Estimates for ideal, clean interfaces

formula  method  work of separation [J/m²]
film of MnPt (110) on LaRh (001)  ML-predicted r2SCAN+rVV10  2.83